| Compound | Symmetry | System | Method | Remark | Result |
|---|---|---|---|---|---|
| amorphous Fe78Ni12Hf10 | - | - | ML-r2SCAN | a learned potential made the glass; the modulus is about 15% above a fully relaxed glass's | Young's modulus E 139 GPa |
| AlCoCu2Sc4 | C2/m | - | ML-r2SCAN | - | compression modulus 91 GPa |
| AuBa5Cu2LaSn | I-4 | - | ML-r2SCAN | - | plasma energy ħω_p 1.5 eV |
| NbB2 | P6/mmm | B migration by the vacancy mechanism, path: the easiest | ML-r2SCAN on a learned potential's paths | - | E_m 1.4 eV |
| In0.6Ge0.4O1.7 in contact with 4H-SiC | - | - | ML-r2SCAN with hybrid band edges | a learned potential made the glass; this method failed a lab check | electron injection barrier -1.8 eV |
| melt-quenched amorphous La–Y–Sc–O (18.4 at.% La, 16.8 at.% Y, 4.8 at.% Sc and 60 at.% O) | - | - | ML-r2SCAN+rVV10 | a learned potential made the glass | Young's modulus E 94 GPa |
| InP/In0.625Al0.25Ga0.125As0.8125P0.1875 on InP(001) | - | - | ML-HSE06 + spin-orbit coupling | this method failed a lab check | conduction-band edge of In0.625Al0.25Ga0.125As0.8125P0.1875 above that of InP 0.0 eV |
| melt-quenched amorphous SbTeS (atomic ratio Sb:Te:S = 53:19:28) | - | - | ML-r2SCAN+rVV10 | a learned potential made the glass | Young's modulus E 23 GPa |
| Co(0001) on MoSi2(101) (molybdenum disilicide structure) | - | - | ML-r2SCAN+rVV10 | this method failed a lab check | ideal work of separation 4.1 J/m2 |
| AlNiZr2 | P21/m | - | ML-r2SCAN | - | formation energy per atom -0.4 eV per atom |
| indium(001)/single-layer tin monosulfide contact | - | - | ML-r2SCAN+rVV10 | - | ideal work of separation (unrelaxed) 0.5 J/m2 |
| TiPd12Au3 | P4/mmm | - | ML-r2SCAN | - | plasma energy ħω_p 4.1 eV |
| melt-quenched amorphous GeSbTeSe (atomic ratio Ge:Sb:Te:Se = 16:9:21:54) | - | - | an ML model of a learned potential | - | mass density (ρ) 4.6 g/cm^3 |
| Li9PS3 | I-43m | - | ML-r2SCAN | without LO-TO splitting | highest phonon wavenumber at q = 0 (without LO–TO splitting) 470 cm^-1 |
| kotoite (B2Mg3O6) | - | Ge_B center, in the growth that favours it most | ML-r2SCAN with HSE06 band edges | further charges may be stable | defect formation energy E^f for a mid-gap Fermi level 2.3 eV |
| melt-quenched amorphous BaTeSe (atomic ratio Ba:Te:Se = 24:62:14) | - | - | ML-r2SCAN+rVV10 | a learned potential made the glass | ΔE_form -0.6 eV per atom |
| As24Cr10Te16V15 | Pmma | - | ML-r2SCAN+U | without LO-TO splitting | highest phonon wavenumber at q = 0 (without LO–TO splitting) 324 cm^-1 |
| face-centered cubic silver(100) contact on cubic barium sulfide (100), fit 2 | - | - | ML-r2SCAN+rVV10 with HSE06 band edges | this method failed a lab check | electron Schottky barrier 0.7 eV |
| BaLa on amorphous Al2O3 | - | - | ML-r2SCAN | a learned potential made the glass | work of separation W_sep without relaxation 2.5 J/m2 |
| film of crystalline TcW on zirconia | - | - | ML-r2SCAN | a learned potential made the glass; this method failed a lab check | EWF 4.1 eV |
| Ag6ErGe6 | Immm | - | ML-r2SCAN | - | shear modulus of elasticity 29 GPa |
| K4Ni4O14PbPd3 | Pbca | - | ML-r2SCAN | - | hole eff. mass 7 m0 |
| molybdenum(110)/Hf-terminated strontium hafnate (010) interface | - | - | ML-r2SCAN+rVV10 with HSE06 band edges | - | electron Schottky barrier 1.9 eV |
| GeO3Zn | R3c | As_Ge center | ML-DD-RSH-CAM | further charges may be stable | ε(1+/0) − E_v 4.7 eV |
| Fe2H5KN3O3PSi2 | P-1 | - | ML-r2SCAN and r2SCAN+rVV10 | - | static dielectric constant 5.7 |
| In0.875Ga0.125P0.4375Sb0.5625/In0.4375Al0.5625As0.6875Sb0.3125 heterojunction, strained to GaSb (001) | - | - | ML-HSE06 + spin-orbit coupling | this method failed a lab check | valence-band edge of In0.875Ga0.125P0.4375Sb0.5625 above that of In0.4375Al0.5625As0.6875Sb0.3125 0.3 eV |
| MnMoN4Sr2 | Pmmn | Mn and Mo on each other's sites, charge: 0 | ML-r2SCAN | - | antisite pair formation energy (nearby sites) 2.5 eV |
| Ag2CdSnSe2S2 | Fmm2 | In on Cd's site | ML-r2SCAN+rVV10 with HSE06 band edges | further charges may be stable | ε(1+/0) − E_v 0.9 eV |
| As4GeMg2Si | I-4 | V_Ge center | ML-HSE06 | further charges may be stable | ε(1+/0) − E_v 0.6 eV |
| HfInMn | I4mm | - | ML-r2SCAN | - | formation energy per atom -0.1 eV per atom |
| silver(001)/quartz-type silica(0001) interface | - | - | ML-r2SCAN+rVV10 | this method failed a lab check | ideal work of separation 0.3 J/m2 |
| O5SSn2 | P-421c | F_O center, in the growth that favours it most | ML-r2SCAN with HSE06 band edges | further charges may be stable | defect formation energy E^f for a mid-gap Fermi level 0.7 eV |